ZnMg2Te3 (space group Cc), (010) surface; an ML model of the study of adsorption in HSE06 (starting from r²SCAN+rVV10's structures); S adsorption energy (HSE06) 0.4 eV
interface of InGaAs (56.25% In) with In0.5625Ga0.4375Sb0.9375P0.0625, coherently strained to (001)-oriented In0.625Al0.375As; ML-HSE06 + spin-orbit coupling (remark: this method failed a lab check); barrier height for holes going from In0.5625Ga0.4375As to In0.5625Ga0.4375Sb0.9375P0.0625 -0.9 eV
Cd3CaRb4Cl12 (space group Im-3m); ML-r²SCAN+rVV10; electron band mass 0.4 m_0
a-Hf19.8Zr10.4Ti2.3Al1O66.5; ML-r²SCAN with HSE06's shift (remark: a learned potential made the glass; this method failed a lab check); estimated optical band gap (Tauc) 4.6 eV
interface of PbHfO3 with BiGa0.5Lu0.5O3, coherently strained to (001)-oriented LaIn0.5Lu0.5O3; an ML model of a dielectric-dependent hybrid + spin-orbit coupling (remark: this method failed a lab check); barrier height for holes going from PbHfO3 to BiGa0.5Lu0.5O3 0.0 eV
Rh5Pt10Ga3Y4Sm2 (space group I-4); ML-r2SCAN meta-GGA (remark: 4f levels left out); estimated Eg 0.0 eV
interface of InGaSb (50% In) with In0.4375Al0.5625As0.3125Sb0.6875, coherently strained to (001)-oriented In0.9375Ga0.0625P; ML-HSE06 + spin-orbit coupling (remark: this method failed a lab check); barrier height for electrons going from In0.5Ga0.5Sb to In0.4375Al0.5625As0.3125Sb0.6875 0.3 eV
Pd5AuY2S8 (space group Pmmm); ML-DFT (PBEsol); compression modulus 110 GPa
amorphous Ga48Si30Ni22 oxide; ML-r2SCAN meta-GGA (remark: a learned potential made the glass); ε(0) 8
Ga2Sr5Sb (space group I4/mcm); ML-r2SCAN meta-GGA; formation energy -0.7 eV atom⁻¹
ordered Sr1.5Ca0.5GeI3 (space group C2/c); ML-r²SCAN+rVV10; electron band mass 0.5 m_0
CoP (space group Pm-3m), Co_P + P_Co antisite pair, charge: 0; ML-r2SCAN meta-GGA; energy cost of swapping two nearby atoms 2.9 eV
Ta8Nb2Al (space group P-1), neutral Al vacancy, Al-rich; ML-r2SCAN meta-GGA; defect formation enthalpy ΔHf 3.2 eV
InAl2CoHf3 (space group Fd-3m), (111) surface; ML-r2SCAN meta-GGA; DFT-r2SCAN adsorption energy of atomic fluorine -3.0 eV
PmUSn3 (space group C2/m); ML-r2SCAN meta-GGA; plasma energy ħω_p 2.1 eV
bilayer of TcSeS; ML-r²SCAN+rVV10 (remark: this method failed a lab check); separation energy per unit area 0.33 J/m2